Learned estimates of DFT results for possibly hypothetical materials:

A neutral vacant N site (VN) in Ag2NSr6 [P21/c] (μ_N at the N-rich limit) was studied in ML-r²SCAN, where its ΔEf equals 2.1 eV.
As2Ca4O [I-42d] was studied in ML-r²SCAN, where its low-frequency dielectric constant equals 21.
amorphous Ge48As11S22Se19 was studied in ML-r²SCAN (remark: a learned potential made the glass), where its static k value equals 18.
Within ML-r²SCAN+rVV10 with HSE06 band edges, NiGe(001) on a PtO2(110) substrate (remark: this method failed a lab check) is found to have an electron Schottky barrier of 0.9 eV.